K2ZrSe3 (Cmm2) / ML-HSE06 / estimated least direct gap with spin-orbit coupling: 2.1 eV
CsRb2HS (P4/mmm) / ML-r²SCAN+rVV10 shifted to the HSE06 gap / estimated onset above band gap: 0.16 eV
Ce3Al6Sn2Ir4 (Fd-3m) / ML-r²SCAN / density: 9 g/cm³
MgGa6Au5 (C2/m) / ML-r²SCAN / interband ε2 (2 eV): 21